Estimates for ideal, clean interfaces

Crystal & Method & Remark & Result \\
\hline
Pu2C3-type Y2C3 (110)/α-Al (110) stack & estimated r2SCAN+rVV10 & - & interface separation energy 2.09 J/m2 \\
tetragonal Nb3Si2 (110)/cubic Co2MnSi (110) stack & estimated r2SCAN+rVV10 & - & interface separation energy 4.06 J/m2 \\
Sr-terminated SrZrO3 (101) with a Zr (0001) overlayer & estimated r2SCAN+rVV10 & this method failed a lab check: a work of adhesion's change between two substrates & work of interfacial separation per unit area 1.53 J/m2 \\
orthorhombic Nb2C (100)/tetragonal Fe2B (001) stack & estimated r2SCAN+rVV10 & - & interface separation energy 3.57 J/m2 \\
BiOCl (001) with a Cr (110) overlayer & estimated r2SCAN+rVV10 & this method failed a lab check: a work of adhesion's change between two substrates & work of interfacial separation per unit area 1.22 J/m2 \\
hexagonal Pt2Ge (10-10)/trigonal CaCd2P2 (0001) stack & estimated r2SCAN+rVV10 & this method failed a lab check: work of separation & interface separation energy 1.56 J/m2 \\
orthorhombic Mo2C (101)/rhombohedral ZnCO3 (10-14) stack & estimated r2SCAN+rVV10 & this method failed a lab check: work of separation & interface separation energy 1.16 J/m2 \\
P21 Te2O5(100) on Fddd RuAl2(001) & estimated r2SCAN+rVV10 & - & interface separation energy 3.17 J/m2 \\
P213 PdGa(100) on Fm-3m Co(111) & estimated r2SCAN+rVV10 & - & interface separation energy 3.17 J/m2 \\
cubic TiN (100)/tetragonal BaAu2O4 (110) stack & estimated r2SCAN+rVV10 & this method failed a lab check: work of separation & interface separation energy 1.98 J/m2 \\
tetragonal Ti5Si4 (100)/cubic Fe (110) stack & estimated r2SCAN+rVV10 & - & interface separation energy 4.12 J/m2 \\
CrSi2-type TaGe2 (0001)/bct In (101) stack & estimated r2SCAN+rVV10 & - & interface separation energy 1.68 J/m2 \\